All results below come from a machine-learned surrogate that estimates what the named method would give; none is a calculation or measurement. Some random noise has been added.

This section concerns a complex of one Pd atom in an interstitial position and Co at an interstitial site at nearest-neighbour separation in β-Ga2O3, whose binding energy (cost of moving the two defects far apart, all species neutral) in ML-estimated HSE06 is 0.84 eV.
The entry for a defect pair in quartz-type GeO2 with a single Ca atom replacing Ge next to Mg on the Ge sublattice records the ML-estimated HSE06 neutral-state binding energy as 2.2 eV.
Density functional theory with ML-estimated HSE06 puts the defect binding energy (pair and separate parts all uncharged, positive means bound) for an empty O lattice site in InGaZnO4 (P2/m) after capturing an extra B atom between lattice sites at 0.69 eV.
Entry for Sb at a site normally held by O adjacent to Na at an interstitial site in rutile TiO2: ML-estimated HSE06 complex binding energy (sum of the two neutral formation energies minus that of the neutral pair) = 1.0 eV.
Density functional theory with ML-estimated HSE06 puts the pair binding energy (neutral charge states, negative if unbound) for the Nb adatom and one P atom in place of a host S atom side by side in monolayer WS2 at about 1.6 eV.
Turning to the nearest-neighbour pair of C on the Be sublattice and interstitial H in BeO, the ML-estimated HSE06 pair stabilization energy (energy saved by combining two neutral defects into a neutral complex) amounts to 1.8 eV.
Note on interstitial Mn with an extra B atom between lattice sites as its nearest neighbour in 3C-SiC: complex binding energy (sum of the two neutral formation energies minus that of the neutral pair) with ML-estimated HSE06 is 2.1 eV.
For the first-neighbour pair formed by an empty As lattice site and the Ge-on-Ga substitution in InGaAs2 (P-4m2) (remark: all defects neutral), the defect-pair binding energy at the ML-estimated HSE06 level of theory is 1.33 eV.
Q: What is the ML-estimated HSE06 pair binding energy (energy of the isolated neutral defects minus that of the neutral pair) for bulk 2H-MoS2 containing a single Co atom replacing Mo and a single Sr atom replacing Mo as nearest neighbours? A: about 0.92 eV.
For reference, the ML-estimated HSE06 pair binding energy (neutral charge states, negative if unbound) for the Bi-on-O substitution adjacent to a single Co atom replacing Sn in SnO2 (P42/mnm) is 3.13 eV.
With the ML-estimated HSE06 functional, the defect-defect binding energy for an extra C atom between lattice sites adjacent to H substituting for O in anatase TiO2 (remark: all defects neutral) works out to about 0.5 eV.
In ML-estimated HSE06, the defect binding energy (pair and separate parts all uncharged, positive means bound) associated with a single Hf vacancy as a nearest neighbour of the Mn_Hf substitutional defect in monoclinic HfO2 is about 2.1 eV.
